Crystal & Symmetry & Case & Method & Remark & Result \\
\hline
orthorhombic Hf-V compound HfV$_{5}$ & Cmmm & - & ML-DFT (r2SCAN) & - & plasma frequency 3.02 eV \\
orthorhombic Mg$_{2}$SnGeN$_{4}$ & Pmn2$_{1}$ & oxygen-on-nitrogen substitution & ML-hybrid DFT (HSE06) & further charges may be stable & transition level above valence band (+1/0) 2.71 eV \\
Co$_{2}$Si(100)/TiN(100) interface & - & - & ML-r²SCAN+rVV10 & this method failed a lab check & work of separation 3.78 J/m² \\
C2/m Sb2AsS2(20-1) on R-3m B(10-11) & - & - & ML-r²SCAN+rVV10 with HSE06 band edges & - & valence offset (film less substrate) 0.08 eV \\
tetragonal sodium uranium cobalt bromide NaUCo$_{3}$Br$_{12}$ & P4$_{2}$/nmc & - & ML-r²SCAN+U+rVV10 & - & hole mass 10.7 m_e \\
amorphous Cu77Nb23 oxide & - & - & ML-r²SCAN+rVV10 & a learned potential made the glass & density 5.41 g/cm³ \\
orthorhombic potassium copper sulfide KCuS & Pnma & hydrogen in an interstitial position & ML-hybrid DFT (HSE06) & further charges may be stable & transition level above valence band (0/-1) 1.75 eV \\
Al(100) contact to ML SnSe$_{2}$ & - & - & ML-r²SCAN+rVV10 & - & unrelaxed work of separation 5.86 J/m² \\
AlAs$_{1-x}$Sb$_{x}$ (x = 0.3125)–InP heterointerface (substrate: Si$_{0.6875}$Ge$_{0.3125}$(001)) & - & - & ML-HSE06 + spin-orbit coupling & this method failed a lab check & hole barrier from the first layer into the second 0.38 eV \\
tetragonal barium gallium hafnium selenide Ba$_{4}$Ga$_{4}$HfSe$_{12}$ & P-42$_{1}$c & (110) slab, from the bulk band edges & ML-r²SCAN+rVV10 & - & ionization energy 5.51 eV \\
hexagonal actinium aluminum sulfide AcAlS$_{2}$ & P6$_{3}$/mmc & - & ML-DFT (r2SCAN) & - & hole mass 0.43 m_e \\
monoclinic Mn$_{2}$Sn$_{6}$As$_{2}$S$_{13}$ & P2$_{1}$/c & - & ML-r²SCAN+rVV10 & - & estimated band gap 0.44 eV \\